Wherever a method is named below, the value is a machine-learned estimate of what it would give, not a calculation or measurement. Some random noise has been added.

Within ML-HSE06, the binding energy (positive if they attract) (between neutral defects) for S on O's site next to Si on O's site in monoclinic HfO2 (P21/c) comes to about -0.38 eV.
The short answer is that the ML-r2SCAN+rVV10 relaxed work of adhesion for Cr(110) on Ta2C(01-12) with 4.4 atoms/nm² of nitrogen trapped beneath the film (remark: this method has passed no lab check, and failed one on pairs that react) is 3.71 J/m2.
Turning to an extra iron atom between lattice sites at the interface of Ge(110) with an overlayer of ScSi (CrB type) (remark: an idealized interface), the ML-r2SCAN segregation energy (energy change on moving the dopant from inside the semiconductor to its most stable interface site) amounts to -2.5 eV.
Density functional theory with ML-r2SCAN puts the segregation energy (dopant energy at the best interface site minus that inside the semiconductor) for an extra aluminum atom between lattice sites at the interface that Si(110) forms with HfGe (remark: an idealized interface) at -2.5 eV.
ML-r2SCAN puts the energy of segregation (dopant at the optimal interface site minus dopant in the semiconductor) for an interstitial ruthenium atom placed at the Nb3Sn-on-Si(110) interface (remark: an idealized interface) at -3.59 eV.
In the case of a defect pair of an As-for-Si substitution and a Cr-for-Si substitution in 4H-SiC, the binding energy (positive if they attract) (between neutral defects) from ML-HSE06 is about 2.57 eV.
Using ML-HSE06, we find that the binding energy (positive if they attract) (between neutral defects) for the Al-As pair (Al<sub>i</sub>–As<sub>N</sub>) in BN (#216) is 0.2 eV.
If ML-r2SCAN is used for the Cu_i defect at an interface site in the C49-TiSi2/SiGe(001) stack (remark: an idealized interface), the resulting interfacial dopant segregation energy is -2.0 eV.
For a system consisting of beryllium occupying one Si site at the Si(111) face beneath a layer of LaGe (remark: an idealized interface), the ML-r2SCAN segregation energy (dopant energy at the best interface site minus that inside the semiconductor) is -0.96 eV.
For the relaxed separation work (lower of the values for leaving the impurity on the film or on the substrate) for an overlayer of Ag(001) on Pd2Si(11-21) with a sheet density of 3.8e14 manganese atoms per cm² at the buried interface (remark: this method has passed no lab check, and failed one on pairs that react), the ML-r2SCAN+rVV10 value is about 2.69 J/m2.
